ML estimates for possibly hypothetical materials (not first-principles results)

[ML-r2SCAN+rVV10] tetragonal Y3Ti3AlGa2 (space group P4/mmm): compression modulus = 78 GPa
[ML-hybrid DFT (HSE06)] Na3Mg2I5Cl2 (space group I4/mmm): estimated band gap = 4.22 eV
[ML-r2SCAN+U] monoclinic FrMnMo2O8 (space group C2/m): effective mass of electrons = 17.2 mₑ
[ML-r2SCAN with HSE06 band edges] cubic Si (space group Fd-3m), substitutional As atom (AsSi) (remark: further charges may be stable): (+1/0) donor level above the valence band = 1.10 eV
[ML-r2SCAN+U] MgTaF6 (space group I4/mmm): effective mass of electrons = 11.8 mₑ
[ML-r2SCAN+rVV10] rhombohedral Te (space group R-3m), Ba as a dilute alloying solute: enthalpy of solution from the pure element = -2.77 eV
[ML-r2SCAN+rVV10] C-ended molybdenum monocarbide (0001) covered by Cu3Au (111) (remark: this method failed a lab check): ideal work of separation = 3.82 J m⁻²
[ML-DFT (r2SCAN)] monoclinic MgSnO2(OH)2 (space group C2/m): optical dielectric constant = 3.07
[ML-DFT (r2SCAN)] Ca3Hf2ZrN6 (space group Pnnm): estimated band gap = 0.87 eV
[ML-DFT (r2SCAN)] monoclinic Cs4CaOS2 (11-1) surface (space group P21/c): IP = 2.50 eV
[ML-DFT (r2SCAN)] tetragonal CeNI (space group P4/nmm), neutral N vacancy (VN), N-rich regime: defect formation enthalpy ΔH_f = 2.03 eV
[ML-r2SCAN+rVV10] scandium oxide (110) with a zinc phosphide (100) overlayer (remark: this method failed a lab check): ideal work of separation = 1.02 J m⁻²
[ML-r2SCAN+rVV10] monoclinic Ca2ZrSnN4 (11-4) surface (space group C2/m): IP = 3.86 eV
[ML-DFT (r2SCAN)] cubic NiTe2 (100) surface (space group Pa-3): work function = 4.63 eV
[ML-r2SCAN+D4] Al2Bi4Te8BrCl (space group I41md): formation energy from the elements = -0.49 eV per atom
[an ML model of the study of a defect (r2SCAN+rVV10, against HSE06's band edges)] trigonal SnF2 (space group P-3m1), H interstitial defect (H_{i}) (remark: further charges may be stable): defect formation energy for a midgap Fermi level, minimized over the allowed atomic chemical potentials = 1.49 eV
[ML-DFT (r2SCAN)] rhombohedral CaTi11As24 (01-11) surface (space group R-3m): surface energy σ = 0.78 J m⁻²
[ML-r2SCAN+rVV10] Mo(110) on TaN(001) (rock salt structure) (remark: this method failed a lab check): ideal work of separation = 3.81 J m⁻²
[ML-DFT (r2SCAN)] cubic Zr3Pt3C (space group Fd-3m), Pt_Zr + Zr_Pt antisite pair, charge: 0: formation energy of a pair of neighbouring anti-site defects = 2.58 eV
[ML-r2SCAN+rVV10 with HSE06 band edges] Pbca PdSe2(001) on F-43m BP(110): valence band offset of PdSe2 with respect to BP = 0.55 eV
[ML-r2SCAN+rVV10] amorphous ZrMgOx (Zr:Mg = 64:36) (remark: a learned potential made the glass): gravimetric density = 4.83 g/cc
[ML-DFT (r2SCAN)] Nb3Si on amorphous Al2O3 (remark: a learned potential made the glass): W_sep (unrelaxed) = 1.90 J m⁻²
[ML-DFT (r2SCAN)] monoclinic HfC (space group C2/c): formation energy from the elements = -1.01 eV per atom
[ML-DFT (r2SCAN)] a-ZrO2/Pd3Re interface (remark: a learned potential made the glass): W_sep (unrelaxed) = 1.15 J m⁻²